Machine-learning estimates for possibly hypothetical materials (not first-principles results)

Task: estimate the ML-HSE06 hybrid DFT result for amorphous GeSiS (atomic ratio Ge:Si:S = 3:86:11) (remark: a learned potential made the glass).
Answer: estimated E$_{g}$ excluding tail states 2.04 eV

Q: What does ML-r2SCAN+rVV10 give for amorphous La–Nb–Ti–O (28.1 at.% La, 5.9 at.% Nb, 3 at.% Ti and 63 at.% O) (remark: a learned potential made the glass)?
A: The Young's modulus E is 82 GPa.

Task: estimate the ML-HSE06 hybrid DFT result for Mn replacing Cd in CdSe (cadmium selenide) (F-43m) (remark: further charges may be stable).
Answer: (0/+) donor level above the valence band 0.01 eV

Task: estimate the ML-r2SCAN+rVV10 result for Pnnm FeAs$_{2}$ (101) on Fd-3m ZnGa$_{2}$O$_{4}$ (110), lattice match 2 (remark: this method failed a lab check).
Answer: W$_{sep}$ 1.34 J/m^2

Q: What does ML-r2SCAN+rVV10 with HSE06 band edges give for single-layer PtTe$_{2}$ contacted by graphite (remark: this method failed a lab check)?
A: The barrier height Φ$_{Bn}$ is 0.63 eV.

Task: estimate the ML-r2SCAN+rVV10 with HSE06 band edges result for single-layer SnS$_{2}$ contacted by TaSe$_{2}$ (remark: this method failed a lab check).
Answer: barrier height Φ$_{Bn}$ 0.65 eV

Q: What does ML-HSE06 + spin-orbit coupling give for In$_{0.9375}$Al$_{0.0625}$As$_{0.875}$Sb$_{0.125}$/In$_{0.125}$Al$_{0.75}$Ga$_{0.125}$As$_{0.1875}$Sb$_{0.8125}$, strained to InAs (001) (remark: this method failed a lab check)?
A: The conduction-band offset (In$_{0.125}$Al$_{0.75}$Ga$_{0.125}$As$_{0.1875}$Sb$_{0.8125}$ minus In$_{0.9375}$Al$_{0.0625}$As$_{0.875}$Sb$_{0.125}$) is 1.28 eV.

Task: estimate the ML-r2SCAN+rVV10 result for Y4SiPTe2 (P-3m1, no. 164).
Answer: intraband plasma frequency 3.03 eV